Estimated by a model fitted to DFT

formula, method, ideal work of separation [J m⁻²]
P63/mmc Hf2S(0001) deposited on R-3m Ti5Al2C3(0001), ML-predicted r2SCAN+rVV10, 3.67
Pm-3m YZn(110) deposited on Fm-3m Cu(111), ML-predicted r2SCAN+rVV10, 2.9
P63/mmc YSF(10-10) deposited on Pm-3m BaZrO3(100), ML-predicted r2SCAN+rVV10, 0.65
I-4 Zr3Te(110) deposited on P63/mmc Ti(10-11), ML-predicted r2SCAN+rVV10, 3.82
Fm-3m Au(111) on C2/m Ta2Te3(20-1), ML-predicted r2SCAN+rVV10, 0.76
Cmcm BaPd(010) deposited on Pm-3m ThRh3(110), ML-predicted r2SCAN+rVV10, 2.13
Fd-3m Si(110) deposited on Pnma GdGaO3(001), ML-predicted r2SCAN+rVV10, 2.04
Pm-3m HoTl(110) deposited on Fm-3m TaC(100), ML-predicted r2SCAN+rVV10, 2.12
F-43m ZnTe(100) deposited on I-42m Cu2CdSnTe4(001), ML-predicted r2SCAN+rVV10, 0.75
I4/mcm W5Si3(110) deposited on Pm-3m LaPb3(110), ML-predicted r2SCAN+rVV10, 2.36
R-3m B13C2(01-12) deposited on P63/mmc Hf(10-10), ML-predicted r2SCAN+rVV10, 5.68
I4/mmm Pt2Si(101) deposited on C2/m Nb2Se(001), ML-predicted r2SCAN+rVV10, 1.67